Using Ca3.35Sm0.165Pr0.495Bi3? Its ML-estimated E_g is 0.52 eV.

Using Ca4Pt3H12? Its ML-estimated bulk modulus is 65 GPa.

Using LiLuS2? Its ML-estimated refractive index n is 2.35.

Using Sn3SSe4? Its ML-estimated total thermal conductivity is 1.20 W/(m K).